Estimates, from a fitted model

For each compound: ML-estimated formation enthalpy [eV/atom]; ML-estimated elastic modulus E [GPa]; ML-estimated Debye temperature θ_D [K]; ML-estimated thermal conductivity [W/(m K)]; ML-estimated volume per atom [Å^3]
Ni₂SiSe₄, -0.46, 79, 263, 3.3, 18.78
Bi₂Si₂O₇, -2.27, 107, 362, 2.3, 13.88
DyCl2 [Fm-3m], -2.30, 41.2, 206, 7.7, 25.4
Nb3ClS7, -1.11, 61, 266, 2.4, 20.8
Ti₀.₈₃₂B₁.₆W₀.₄, -0.89, 527, 794, 54, 9.63
Nb₃Co, -0.09, 234, 399, 23, 16.14
CoH2TeO5, -1.20, 102, 417, 3.0, 9.94
ZnS₂O₅, -1.43, 40.4, 299, 2.1, 13.95